Estimated by a model fitted to DFT

formula & functional & remark & result \\
\hline
tetragonal TaO$_{2}$(100) with a Fe2P-type Pd$_{2}$Si(0001) overlayer & ML-predicted r2SCAN+rVV10 & - & interface separation energy 1.32 J m-2 \\
Fm-3m ZrN(100) on Fm-3m CdO(100) & ML-predicted r2SCAN+rVV10 & this method failed a lab check: work of separation & interface separation energy 3.08 J m-2 \\
monoclinic BaBiO$_{3}$(111) with a cubic InAs(110) overlayer & ML-predicted r2SCAN+rVV10 & - & interface separation energy 1.39 J m-2 \\
orthorhombic Pd$_{3}$B(001) with a hexagonal Ti(0001) overlayer & ML-predicted r2SCAN+rVV10 & - & interface separation energy 4.5 J m-2 \\
Hf(0001)/fluorite-type CoSi$_{2}$(110) interface & ML-predicted r2SCAN+rVV10 & this method has passed no lab check, and failed one on pairs that react & work of interfacial separation per unit area 4.47 J m-2 \\
trigonal CaI$_{2}$(0001) with an A15 Nb$_{3}$Te(111) overlayer & ML-predicted r2SCAN+rVV10 & this method failed a lab check: work of separation & interface separation energy 0.56 J m-2 \\
tetragonal Mo$_{2}$N(001) with a cubic LaPd$_{3}$(111) overlayer & ML-predicted r2SCAN+rVV10 & - & interface separation energy 2.56 J m-2 \\
Pm-3m PrCd(110) on Cmcm Sr2Ta2O7(010) & ML-predicted r2SCAN+rVV10 & this method failed a lab check: work of separation & interface separation energy 1.33 J m-2 \\